Surrogate-model predictions

Crystal, Theory, Remark, Result
Fm-3m PtSn2(111) on P63/mmc Ti3Al(10-10), surrogate r2SCAN+rVV10, -, interface separation energy 2.6 J/m²
Fd-3m Bi2Ir2O7(100) on Pa-3 MgTe2(100), surrogate r2SCAN+rVV10, this method failed a lab check: work of separation, interface separation energy 0.86 J/m²
P-6m2 MoC(10-11)/P4/nmm ThOTe(001), surrogate r2SCAN+rVV10, this method failed a lab check: work of separation, interface separation energy 0.97 J/m²
P4/nmm CuMnAs(100)/I4/mmm NbGa3(001), surrogate r2SCAN+rVV10, -, interface separation energy 2.62 J/m²
Pm-3n V3Sn(100) on R-3 ZnTiO3(10-14), surrogate r2SCAN+rVV10, this method failed a lab check: work of separation, interface separation energy 2.04 J/m²
Fd-3m MgCu2(100) on P21 HfZrO4(001) [ferroelectric hafnia (100)], surrogate r2SCAN+rVV10, this method failed a lab check: work of separation, interface separation energy 1.64 J/m²
I4_1md NbAs(001)/F-43m SiC(110), surrogate r2SCAN+rVV10, this method failed a lab check: work of separation, interface separation energy 4.36 J/m²
Pm-3m YAg(110) on Fm-3m TaC(100), surrogate r2SCAN+rVV10, -, interface separation energy 2.17 J/m²
Fm-3m Ir(100)/P-3m1 AgScSe2(10-12), surrogate r2SCAN+rVV10, this method failed a lab check: work of separation, interface separation energy 2.35 J/m²
I4/mcm BaTe2(112)/R-3m CdCl2(0001), surrogate r2SCAN+rVV10, -, interface separation energy 0.24 J/m²
P2_13 PtAl(100)/Fm-3m KF(100), surrogate r2SCAN+rVV10, this method failed a lab check: work of separation, interface separation energy 0.56 J/m²
SnO2(100) with a Ta(110) overlayer, surrogate r2SCAN+rVV10, this method failed a lab check: a work of adhesion's change between two substrates, work of interfacial separation per unit area 4.62 J/m²
I4/mmm MoSi2(001)/Pm-3m NbRh3(100), surrogate r2SCAN+rVV10, -, interface separation energy 5 J/m²
P2_1/m Ir4Si5(001)/C2/m CoGe(001), surrogate r2SCAN+rVV10, -, interface separation energy 3.89 J/m²
Fm-3m DyH2(111)/I4/mcm TiSb2(112), surrogate r2SCAN+rVV10, -, interface separation energy 1.75 J/m²
Cmcm CaPtO3(110) on Fd-3m Gd2Ti2O7(110), surrogate r2SCAN+rVV10, -, interface separation energy 1.39 J/m²
Fm-3m ZrO2(110)/F-43m LiZnP(110), surrogate r2SCAN+rVV10, -, interface separation energy 1.11 J/m²
Y2SiO5(001) with a V(110) overlayer, surrogate r2SCAN+rVV10, this method failed a lab check: a work of adhesion's change between two substrates, work of interfacial separation per unit area 1.54 J/m²
C2/c Nb2O5(001) on P212121 Ag2GeO3(011), surrogate r2SCAN+rVV10, -, interface separation energy 0.93 J/m²
P2_1/c TaON(100)/I-42d CuBS2(101), surrogate r2SCAN+rVV10, -, interface separation energy 0.77 J/m²
R-3c AlF3(01-12)/F-43m LiZnN(110), surrogate r2SCAN+rVV10, -, interface separation energy 0.92 J/m²
Im-3m Na(110)/I4/mmm Ba2PbO4(110), surrogate r2SCAN+rVV10, this method failed a lab check: work of separation, interface separation energy 1.55 J/m²
P2_13 RuSi(100)/I4/mmm Sr4P2O(001), surrogate r2SCAN+rVV10, -, interface separation energy 2.07 J/m²
P4/mbm RbAlF4(001)/Pca2_1 HfO2(100), surrogate r2SCAN+rVV10, -, interface separation energy 0.17 J/m²